formula, space group, method, universal elastic anisotropy (AU)
Sc24As3P9Se4S8, P4/nmm, ML-DFT-r2SCAN, 0.4
InTa6C3S6, C2/m, ML-DFT-r2SCAN, 3
Cs7RbLi12O16, R3m, ML-DFT-r2SCAN, 0.6
Al2VO4, Imma, ML-DFT-r2SCAN, 0.3
Ca3Rh2Ga4, C2/m, ML-DFT-r2SCAN, 1.3
Cs8ThPt3I24, P-4n2, ML-r2SCAN+rVV10, 0.3
Nb4Tl4BiP3S22, Amm2, ML-r2SCAN+rVV10, 1.3
SrLiO2, C2/m, ML-DFT-r2SCAN, 0.8
ZnInPt5Rh2, P2/m, ML-DFT-r2SCAN, 0.4
Sc2IrAl4Si2, I4/mmm, ML-DFT-r2SCAN, 0.14
MoNiP2, Pmc21, ML-DFT-r2SCAN, 0.24
Cu2MgGaTe4, I-42m, ML-r2SCAN+rVV10, 1.3
TaPtAl, F-43m, ML-DFT-r2SCAN, 0.22
La5Nb4Sb4S6, I4/mmm, ML-r2SCAN+rVV10, 0.7
IrNi2B4, Immm, ML-DFT-r2SCAN, 0.7
VAlRuMg, F-43m, ML-DFT-r2SCAN, 1.7